According to ML-HSE06, orthorhombic Sr2MgSbAs in Cmc21, orthorhombic has a clamped-ion dielectric permittivity ε(∞) of 7.8. At the ML-r2SCAN level, C9H14N4O4 in P21 shows a high-frequency dielectric constant ε_∞ (r2SCAN) of 2.6. According to ML-r2SCAN, BaCaCd4As4 in Imma has a clamped-ion dielectric permittivity ε(∞) of 12. At the ML-HSE06 level, triclinic magnesium manganese tantalum oxide (Mg2MnTaO6) in P1, triclinic shows a clamped-ion dielectric permittivity ε(∞) of 4.3. At the ML-HSE06 level, monoclinic K8Be3In3Cl6F17 in C2, monoclinic shows a clamped-ion dielectric permittivity ε(∞) of 2.2. According to ML-r2SCAN, triclinic NdAlZnCr4Se9 in P-1, triclinic has a clamped-ion dielectric permittivity ε(∞) of 10. At the ML-r2SCAN level, cubic ZrRuPo in F-43m, cubic shows a high-frequency dielectric constant ε_∞ (r2SCAN) of 18. At the ML-r2SCAN level, monoclinic magnesium molybdenum oxide (Mg3Mo2O9) in P21/m, monoclinic shows a high-frequency dielectric constant ε_∞ (r2SCAN) of 2.9. According to ML-HSE06, orthorhombic yttrium silver bismuth sulfide (YAgBi2S5) in Cmc21, orthorhombic has a clamped-ion dielectric permittivity ε(∞) of 8. At the ML-HSE06 level, tetragonal LaYMg2As2O2 in P4mm, tetragonal shows a clamped-ion dielectric permittivity ε(∞) of 7.2. At the ML-HSE06 level, cubic lithium barium rhenium oxide (LiBa2ReO6) in Fm-3m, cubic shows a clamped-ion dielectric permittivity ε(∞) of 4.2. At the ML-r2SCAN level, orthorhombic BaZnGeSe4 in Ama2, orthorhombic shows a clamped-ion dielectric permittivity ε(∞) of 5.6. At the ML-HSE06 level, Zr2Pt3Sb2 in R3m shows a clamped-ion dielectric permittivity ε(∞) of 17. According to ML-HSE06, cubic TiPdSn intermetallic in F-43m, cubic has a clamped-ion dielectric permittivity ε(∞) of 20. According to ML-r2SCANh, rhombohedral scandium gallium oxide (ScGaO3) in R-3c, rhombohedral has a clamped-ion dielectric permittivity ε(∞) of 4.1. According to ML-r2SCAN, trigonal sodium copper sulfide (NaCu3S2) in P-3m1, trigonal has a high-frequency dielectric constant ε_∞ (r2SCAN) of 6.2. At the ML-HSE06 level, Mg4VO5 in I4/m shows a clamped-ion dielectric permittivity ε(∞) of 3.4. At the ML-r2SCAN level, orthorhombic lithium zinc nitride (Li4ZnN2) in Immm, orthorhombic shows a clamped-ion dielectric permittivity ε(∞) of 5.0. According to ML-r2SCAN, KAsTl2 in Cc has a high-frequency dielectric constant ε_∞ (r2SCAN) of 14. At the ML-HSE06 level, trigonal RaSrSb2As2O12 in P-31m, trigonal shows a clamped-ion dielectric permittivity ε(∞) of 3.1. At the ML-r2SCAN+U and HSE06 level, CaCu3Fe2V2O12 in Pn-3 shows a clamped-ion dielectric permittivity ε(∞) of 6.7. According to ML-HSE06, triclinic Ra2SiO3Cl2 in P-1, triclinic has a clamped-ion dielectric permittivity ε(∞) of 2.9. At the ML-r2SCAN level, trigonal Mg6Zn3Fe2BN9 in P312, trigonal shows a clamped-ion dielectric permittivity ε(∞) of 7.0. According to ML-HSE06, monoclinic PbAcMnNbO6 in Pc, monoclinic has a clamped-ion dielectric permittivity ε(∞) of 5.1. At the ML-r2SCAN and HSE06 level, rhombohedral sodium neodymium gadolinium chloride (Na3NdGd2Cl12) in R3m, rhombohedral shows a clamped-ion dielectric permittivity ε(∞) of 2.7. According to ML-HSE06, Mg3As2 in P63 has a clamped-ion dielectric permittivity ε(∞) of 8.0. According to ML-HSE06, monoclinic Lu(TeO4)F in C2/c, monoclinic has a clamped-ion dielectric permittivity ε(∞) of 3.0. According to ML-r2SCAN, orthorhombic Ca5Zn2B6O16 in Pnma, orthorhombic has a clamped-ion dielectric permittivity ε(∞) of 2.9. According to ML-r2SCAN, La2BiCuSe5 in Pnma has a clamped-ion dielectric permittivity ε(∞) of 11. According to ML-r2SCAN and HSE06, monoclinic FeGa3(BS3)4 in C2, monoclinic has a clamped-ion dielectric permittivity ε(∞) of 6.4. According to ML-r2SCAN, hexagonal zinc tin oxide (Zn2Sn3O8) in P63mc, hexagonal has a clamped-ion dielectric permittivity ε(∞) of 4.0. At the ML-r2SCAN and r2SCAN+rVV10 level, hexagonal Ra2Zn2Sb2O in P63/mmc, hexagonal shows a clamped-ion dielectric permittivity ε(∞) of 10.